Compound & Method & Remark & Estimated Tauc band gap [eV] \\
\hline
Si$_{39}$Al$_{18}$S$_{43}$ glass & ML-r2SCAN with HSE06's shift & a learned potential made the glass; this method failed a lab check & 2.17 \\
91.9ZrO$_2$-8.1Ga$_2$O$_3$ glass (mol%) & ML-r2SCAN with HSE06's shift & a learned potential made the glass; this method failed a lab check & 5.09 \\
69.5La$_2$O$_3$-23.7SiO$_2$-6.8HfO$_2$ glass (mol%) & ML-r2SCAN with HSE06's shift & a learned potential made the glass; this method failed a lab check & 5.21 \\
Sb$_{15}$In$_4$Te$_{81}$ glass & ML-r2SCAN with HSE06's shift & a learned potential made the glass; this method failed a lab check & 0.52 \\